Estimated by a model fitted to DFT

R-3 CaPtF6(01-12)/Fm-3m ZrO2(110) junction / surrogate r²SCAN+rVV10 / ideal work of separation (W_sep) 0.8 J m⁻²
CuAu(101) on HfGeO4(112) (scheelite structure) / surrogate r²SCAN+rVV10 (remark: this method failed a lab check: a work of adhesion's change between two substrates) / separation work 1.16 J m⁻²
R-3m Bi(01-12) on P6/mmm SrAg5(0001) / surrogate r²SCAN+rVV10 / ideal work of separation (W_sep) 1.37 J m⁻²
I4/mmm TiGa3(001) on Fm-3m Co(111) / surrogate r²SCAN+rVV10 / ideal work of separation (W_sep) 3.97 J m⁻²
Fd-3m Si(100) on P-3m1 Cs2PtC2(10-10) / surrogate r²SCAN+rVV10 / ideal work of separation (W_sep) 0.62 J m⁻²
P6_3/mmc Ru(10-11)/P-3m1 BaMg2P2(0001) junction / surrogate r²SCAN+rVV10 (remark: this method failed a lab check: work of separation) / ideal work of separation (W_sep) 2.35 J m⁻²
P42/mnm GeO2(110) on R-3m CuCrO2(1-102) / surrogate r²SCAN+rVV10 / ideal work of separation (W_sep) 2.17 J m⁻²
P-62m Pd2Si(11-21) on Pnma BaBr2(001) / surrogate r²SCAN+rVV10 (remark: this method failed a lab check: work of separation) / ideal work of separation (W_sep) 0.53 J m⁻²